Estimated by a model fitted to DFT

1. monoclinic HfO₂, P-Ti pair (P_O–Ti_Hf): ML-predicted DFT-HSE06 binding energy for P_O••• + Ti_Hf× -> (P_O-Ti_Hf)••• (energy released on pairing) 1.45 eV
2. 4H-SiC in P63mc, Zn on C's site next to Zn on Si's site: estimated DFT-HSE06 binding energy for Zn_C• + Zn_Si′ -> (Zn_C-Zn_Si)× (energy released on pairing) 2.39 eV